Within ML-RPBE, Pd6BiSb(100) surface [No. 51] is found to have an adsorption energy of OH by RPBE of 0.74 eV.
Within ML-r2SCAN+rVV10 with HSE06 band edges, a rhombohedral MgTiO3 (01-12)/rhombohedral SrZrN2 (10-14) junction is found to have a valence offset (film less substrate) of -2.67 eV.
Within ML-r2SCAN+rVV10, CoHS2 [No. 33] is found to have a mean electron effective mass of 3.5 m_e.
Co3Zr/a-ZrO2 was studied in ML-r²SCAN (remark: a learned potential made the glass), where its unrelaxed work of separation equals 3.15 J/m².
LaPt3Zn2 [No. 87] was studied in ML-r²SCAN, where its bulk modulus equals 138 GPa.
Within ML-r²SCAN, SrHgAs2O7 [No. 2] is found to have a hole mass of 3.07 m_e.
The Al–Li antisite pair in NaLiAl14N12O4 [No. 2] (charge: 0) was studied in ML-r²SCAN, where its energy to exchange two nearby atoms equals 2.13 eV.
Within ML-r²SCAN, K2MgO2 [No. 72] is found to have a mean electron effective mass of 0.42 m_e.